# Approximate values from a learned model (not simulated directly)

Calculations on the v_S^× defect in Y2O2S (space group Pnnm, No. 58) (S-rich) with ML-DFT-r2SCAN yield a defect formation energy of 5.21 eV.